These notes report only estimates from a machine-learned model of what the named methods would give, not calculations or measurements. Some random noise has been added.

Going by ML-HSE06, the association energy (energy released on pairing, with all species neutral) for a defect pair in BN (F-43m) with a single As atom replacing B next to vanadium occupying one B site should be 0.7 eV.
ML-HSE06 predicts the binding energy (neutral pair relative to its separate neutral parts, positive if bound) for TiO2 (P42/mnm) with Br on the O sublattice sitting right next to substitutional As on the O site to be about 1.8 eV.
For the relaxed separation work for an overlayer of Ta(110) on rhombohedral trifluoride-type AlF3(10-10) with 5.8 atoms/nm² of S at the buried interface (remark: not checked against measurements), the ML-r2SCAN value is 0.2 J/m2.
Entry for the nearest-neighbour pair of the Sb-on-S substitution and Mn on the Mo sublattice in monolayer MoS2: ML-HSE06 pair dissociation energy (energy needed to split the neutral pair into isolated neutral defects) = about 1.1 eV.
We report the ML-r2SCAN segregation energy (best interface site versus semiconductor bulk, negative values favour pile-up) for an extra O atom between lattice sites at the interface that Si(111) forms with Al (remark: an idealized interface) as -1.3 eV.
Method: ML-HSE06; property: defect-pair binding energy; structure: Zn at an interstitial site as a nearest neighbour of an interstitial Sc atom in bulk 2H-WSe2 (remark: all defects neutral); value: 0.8 eV.
If you need the pair stabilization energy (energy saved by combining two neutral defects into a neutral complex) for the Mn_i defect paired with the Au interstitial at nearest-neighbour distance in GeO2 (P3121), ML-HSE06 gives 1.92 eV.
Using ML-r2SCAN, we find that the dopant segregation energy (positive if the dopant prefers the semiconductor interior to every interface site) for the Se_Si substitutional defect at the interface of Si(111) with an overlayer of In (remark: an idealized interface) is about -1.8 eV.
With the ML-HSE06 functional, the pair binding energy for Cu substituting for Ga immediately neighbouring one Mn atom in an interstitial position in GaP (remark: all defects neutral) works out to 2.73 eV.
Going by ML-r2SCAN, the interfacial dopant segregation energy for S occupying one Si site at the interface of Hf5Ge3 on Si(111) (remark: an idealized interface) should be -3.4 eV.
The bulk-to-interface segregation energy for one C atom in an interstitial position in the interfacial region of amorphous SiO2/SiGe3(001) (remark: an idealized interface; a learned potential made the glass), according to ML-r2SCAN, is -0.39 eV.
Modelling the Ni_i defect placed at the VGe2-on-Si(110) interface (remark: an idealized interface) with ML-r2SCAN, one finds that the segregation energy (energy change on moving the dopant from inside the semiconductor to its most stable interface site) is about -1.49 eV.
ML-r2SCAN predicts the relaxed adhesion energy (work per area to split the interface, minimized over which surface keeps the impurity) for Al2O3(100) (β-gallia structure) covered first with Cl at 0.56 monolayer coverage and then with RuAl(110) (remark: not checked against measurements) to be 0.0 J/m².
ML-HSE06 | the V_Si defect in SiGe, ordered as zinc blende (the real alloy is random) after capturing interstitial Pd | neutral-state binding energy | 3.0 eV
For the work of separation after relaxation of In(101) on SrMoO3(110) (cubic perovskite structure) with F at 0.67 monolayer coverage where the two meet (remark: this method has passed no lab check, and failed one on pairs that react), ML-r2SCAN+rVV10 yields 0.6 J/m².
The ML-r2SCAN number for the impurity-modified work of separation of Hf-ended SrHfO3(010) (orthorhombic perovskite structure) coated with La(111), with 2.33 ML of H at the boundary (remark: not checked against measurements) is 1.0 J/m2.
In this work, the segregation energy per atom (most stable interface position minus a position inside the semiconductor) for a single In atom replacing Si at the SiGe(001) face beneath a layer of MnSi (FeSi type) (remark: an idealized interface) at the ML-r2SCAN level is -1.31 eV.
In the ML-HSE06 description of a single Li interstitial and N at a site normally held by Ge in adjacent positions in the Ge (Fd-3m) lattice, the association energy (energy released on pairing, with all species neutral) is about 1.07 eV.
